Estimates, from a fitted model

For each compound: ML-estimated compression modulus [GPa]; ML-estimated shear modulus [GPa]; ML-estimated temperature of fusion [K]; ML-estimated θ_D [K]
LiTe2O6 [Cmcm, orthorhombic] 92 53 1170 406
Pr3Bi5O12 70 36 1498 278
GdMg4 41.0 21 1014 282
EuMn2Se2 39.6 27 1552 219
eta-carbide-type Co3W3N 365 140 1949 413
La4Ti3Se12 65 31 1566 242
Na6W6Se2S25 [C2, monoclinic] 19.9 9 772 183
Sc2Ir15Co2 296 160 2214 357
Ba3Co2O6 104 41 1598 303
HfV1.95Ga4Ni0.05 136 90 1588 423
KMg13 31.4 19 820 378
Ni3K2N3HO12 38.7 22 880 352
NdSrO3 107 51 2196 370
Ba3Ge3P2O12 62 30 1563 332
Ga2BiSb 56 27 748 224
PW2 284 120 2319 357
Li2VSiS5 38.5 20 1159 337
Na2CS 23.9 12 863 286
ScH3 89 59 1218 708
K0.7Cs0.3 2.66 0.9 340 63.4
CoHg3As3 61 25 725 176
Na4CaSeO6 57 32 1260 428
Co2As11 97 61 951 345
Co2.04Al0.96O4 224 80 2176 607
Nd5Al2Mn2O [P4/mbm, tetragonal] 63 32 1247 226
In2TeS 38.6 18 992 180
Mn2Fe3H3O7 101 42 1252 453
RbGdSiO4 83 43 1759 383
Si5S(VS4)6 22.5 15 989 271
V0.97Tm0.5Sb1.5 [I4/mcm, tetragonal] 84 42 1560 257
NiSiO3 141 79 1771 663
KZr2As3O12 53 34 1650 389